Machine-learning estimates, not calculations

Pbcn W2C(111) on Pbam Ti9Se2(010) by ML-predicted r2SCAN+rVV10 => interface separation energy 3.87 J/m2
Mo(110)/MnP-type NiGe(111) by ML-predicted r2SCAN+rVV10 (remark: this method has passed no lab check, and failed one on pairs that react) => work of interfacial separation per unit area 4.13 J/m2